Within ML-DFT (r2SCAN), Mg₅Zn₂SnB₅Te (Cmmm) is found to have a ρ(300 K) of 16.8 uOhm cm. Within ML-r²SCAN+rVV10, the CuPd(110)/Y-ended YB₂(112̄1) (aluminium diboride type) interface (remark: this method failed a lab check) is found to have a separation work of 3.10 J/m². amorphous Ga13Se77S10 was studied in an ML model of a learned potential, where its mass density ρ_m equals 4.05 g/cm³. Within ML-DFT (r2SCAN), amorphous Fe85B10Ga5 (remark: a learned potential made the glass) is found to have a formation energy E_f of 0.08 eV per atom. Within ML-DFT (r2SCAN), CsMg₄(VO₄)₃ (Pnnm) is found to have a static dielectric constant κ of 8.4. Within ML-r²SCAN+rVV10, ML PtSe₂ in contact with Co(101̄0) is found to have a work per unit area to rigidly separate the interface of 1.63 J/m². melt-quenched amorphous S₆₀Sb₂₄Te₁₆ was studied in ML-r²SCAN+rVV10 (remark: a learned potential made the glass), where its formation energy E_f equals -0.05 eV per atom. CuHfBeO₅ (Imma) was studied in ML-DFT (r2SCAN), where its effective mass of holes equals 1.62 m0.